ScNi4Rh (F-43m, No. 216) | ML-r2SCAN meta-GGA | magnetic moment per atom: 0.420 μB per atom
KLi2Ba3Cu2Se2S6 (Cmm2, No. 35) | ML-r2SCAN meta-GGA | magnetic moment per atom: 0.000 μB per atom